Ba3Mn2Ta2O12 [Pn-3m] by ML-DFT (r2SCAN) => isotope-pure κph at T = 300 K, averaged over directions (BTE, r2SCAN) 8.5 W/m-K